Machine-learning estimates (not simulated directly):

elpasolite Cs₂AgScBr₆ by ML-r²SCAN+rVV10 => mean electron mass 3.3 electron masses
NaBa₃NbSe₆ (#15) by ML-r²SCAN+U => mean electron mass 0.98 electron masses
Cs₂TlYCl₆ (#146) by ML-r²SCAN+rVV10 => mean electron mass 1.54 electron masses
ordered TlI₀.₅Br₁.₅ (#72) by ML-r²SCAN+rVV10 => mean electron mass 0.94 electron masses
ordered Mg₀.₅Zn₀.₅LaO₃ (#9) by ML-r²SCAN+U => mean electron mass 1.92 electron masses
Eu3Rh2H12 (P-3m1) by ML-r²SCAN => mean electron mass 0.88 electron masses
C7H6CaCoN2S (P-1) by ML-r²SCAN+rVV10 => mean electron mass 11.4 electron masses
SrBeS₂ (#63) by ML-r²SCAN => mean electron mass 0.49 electron masses
Se₁₀H₄O₂S₂ (#14) by ML-r²SCAN+rVV10 => mean electron mass 1.09 electron masses
SrPuO₃ (#227) by ML-r²SCAN => mean electron mass 5.0 electron masses
LiNaMgCl₄ (#74) by ML-r²SCAN => mean electron mass 0.44 electron masses
K₃SrNi₂F₉ (#164) by ML-r²SCAN+U => mean electron mass 14.5 electron masses
DyAgSeO₄ (#82) by ML-r²SCAN => mean electron mass 1.17 electron masses
Bi₂HgSe₂S₂ (#166) by ML-r²SCAN => mean electron mass 0.202 electron masses
Sr₂InAlO₅ (#11) by ML-r²SCAN => mean electron mass 0.41 electron masses
SnTeS (P21/c) by ML-r²SCAN+rVV10, without spin-orbit coupling, over all directions => mean electron mass 0.60 electron masses
K3CaMg2F9 (P-3m1) by ML-r²SCAN => mean electron mass 0.55 electron masses
Cu4I3Br (Amm2) by ML-r²SCAN, without spin-orbit coupling, over all directions => mean electron mass 0.230 electron masses
Sr₃Ca₃Sb₂At₃I₃ (#4) by ML-r²SCAN+rVV10 => mean electron mass 0.52 electron masses
HgNi₂F₆ (#162) by ML-r²SCAN+U => mean electron mass 0.51 electron masses
C₉H₇FS₄ (#2) by ML-r²SCAN+rVV10 => mean electron mass 4.2 electron masses
Bi₃H₂As₂O₈ (#15) by ML-r²SCAN+rVV10 => mean electron mass 1.43 electron masses
Ca₂AgF₆ (#136) by ML-r²SCAN => mean electron mass 23.0 electron masses
Rb3KW2O8 (P-3m1) by ML-r²SCAN => mean electron mass 0.68 electron masses
MgScInBr₆ (#149) by ML-r²SCAN+rVV10 => mean electron mass 4.2 electron masses
RhBa₂NaF₈ (#148) by ML-r²SCAN => mean electron mass 13.4 electron masses
CdNb₄Te₈ (#216) by ML-r²SCAN+rVV10 => mean electron mass 1.83 electron masses
NiN₂TeO₈ (#11) by ML-r²SCAN => mean electron mass 5.9 electron masses
BaLuCuSe3 (Cmcm) by ML-r²SCAN+rVV10 => mean electron mass 0.52 electron masses
Na₆MgBr₆Cl₂ (#225) by ML-r²SCAN+rVV10 => mean electron mass 0.35 electron masses
Li₃Yb₂(PO₄)₃ (#14) by ML-r²SCAN => mean electron mass 48 electron masses
C₂₆H₃₄N₂O₄ (#2) by ML-r²SCAN => mean electron mass 6.8 electron masses